MgAg on top of ZnO(10$\bar{1}$0) / ML-DFT-r2SCAN / interfacial energy -2.34 J/m²
C$_4$H$_8$ClP$_5$ (No. 19) / ML-r2SCAN+rVV10 / m$_h$* 6.9 mₑ
AmCePo$_6$ (No. 38) / ML-r2SCAN+rVV10 / estimated E$_g$ 0.00 eV
Cr$_4$Mn$_2$La$_3$Sr$_3$O$_{18}$ (No. 2) / ML-r2SCAN+U / electron effective mass 1.49 mₑ
AgTa0.25Nb0.75O3/LaAl0.5Sc0.5O3 on CaHfO3(001) / an ML model of a dielectric-dependent hybrid with spin–orbit coupling (remark: this method failed a lab check) / CBO (LaAl$_{0.5}$Sc$_{0.5}$O$_3$ − AgTa$_{0.25}$Nb$_{0.75}$O$_3$) 3.12 eV
In$_{0.3125}$Ga$_{0.6875}$As$_{0.75}$Sb$_{0.25}$/CdSSe (Se fraction 0.0625) heterojunction (substrate: InP(001)) / ML-HSE06 with spin–orbit coupling (remark: this method failed a lab check) / CBO (CdS$_{0.9375}$Se$_{0.0625}$ − In$_{0.3125}$Ga$_{0.6875}$As$_{0.75}$Sb$_{0.25}$) -0.08 eV
amorphous Sb45In17Se29S9 / ML-r2SCAN+rVV10 (remark: a learned potential made the glass) / density 5.64 g cm⁻³
Cr(110) on β-YF3-type YF$_3$(111) / ML-r2SCAN+rVV10 (remark: this method failed a lab check) / work of separation 0.96 J/m²